Machine-learning estimates, not calculations

compound  space group  case  method  binding energy (positive if they attract) (between neutral defects) [eV]
monoclinic HfO2  P21/c  Nb on Hf's site next to interstitial Li  surrogate hybrid DFT (HSE06)  1.45